Machine-learning estimates, not calculations

Task: estimate the ML-r²SCAN+rVV10 result for a monoclinic As2Te3(100)/rhombohedral LiRhO2(0001) stack.
Answer: work of separation 0.31 J m⁻²

Q: What does ML-r²SCAN+rVV10 give for a hexagonal Be(10-11)/β-TeO3(11-20) stack (remark: this method failed a lab check: work of separation)?
A: The work of separation is 6.12 J m⁻².

Q: What does ML-r²SCAN+rVV10 give for Sr(111) on Ru-ended RuSi(111) (caesium chloride structure) (remark: this method has passed no lab check, and failed one on pairs that react)?
A: The work of separation is 2.51 J m⁻².

Q: What does ML-r²SCAN+rVV10 give for a B2 HoHg(111)/cubic Li2S(111) stack (remark: this method failed a lab check: work of separation)?
A: The work of separation is 0.92 J m⁻².